Values estimated by a neural network for possibly hypothetical materials (not first-principles results):

Task: estimate the ML-r2SCAN meta-GGA result for the neutral V(Te) defect in Se4TeZn5 (R3m) (in the tellurium-rich limit).
Answer: formation enthalpy 2.2 eV

Q: What does ML-r²SCAN with HSE06 band edges give for the interface between MgGa2 and α-Ga2O3(0001) (remark: this method failed a lab check)?
A: The barrier height ΦBn is 0.1 eV.

Task: estimate the ML-r2SCAN meta-GGA result for crystalline NiV on amorphous HfSiO4 (remark: a learned potential made the glass; this method failed a lab check).
Answer: metal gate effective work function 4.4 eV

Task: estimate the ML-GGA-PBEsol result for Cu2Ga2Nd (101) (I4/mmm).
Answer: E_vac − EF 3.2 eV

Q: What does ML-r²SCAN with HSE06's shift give for a-Sr0.79Si0.21O1.21 (remark: a learned potential made the glass; this method failed a lab check)?
A: The predicted Tauc-plot optical bandgap is 4.5 eV.

Task: estimate the ML-r2SCAN meta-GGA result for Ba2Sc3ZnNiAsN2 (Amm2).
Answer: plasma frequency 2.1 eV

Task: estimate the ML-HSE06 + SOC result for the AlGaAs (Al content 25%)–aluminum phosphide heterointerface, pseudomorphic on Al0.8125Ga0.1875As(001) (remark: this method failed a lab check).
Answer: conduction-band offset (AlP minus Al0.25Ga0.75As) -0.5 eV

Task: estimate the ML-r2SCAN meta-GGA result for FeInMg3N4 (Pna2_1).
Answer: formation energy from the elements -0.6 eV/atom

Q: What does ML-r2SCAN meta-GGA give for Al5Au9Ir2Sr2 (P3)?
A: The predicted band gap is 0.0 eV.

Task: estimate the ML-r²SCAN+rVV10 result for BeCu2HgO5 (P2_1/m).
Answer: CBM effective mass 1.4 m₀

Q: What does ML-r²SCAN+D3 give for a-Ge0.2Si0.27Te0.39Se0.14 (remark: a learned potential made the glass)?
A: The predicted energy gap excluding band tails is 1.3 eV.

Task: estimate the ML-r²SCAN+rVV10 with HSE06 band edges result for the V(Ba) defect in BaTe2 (I4/mcm) (remark: further charges may be stable).
Answer: acceptor ionization energy (-1/0) 0.1 eV